Machine-learning estimates, not calculations

crystal; functional; remark; W_sep [J/m^2]
Y2Ti2O7(110) with a Pd(111) overlayer; estimated r2SCAN+rVV10; this method failed a lab check: work of separation; 1
Ce(111) on Si3N4(10−10) (β-silicon nitride structure); estimated r2SCAN+rVV10; this method failed its lab check; 2.5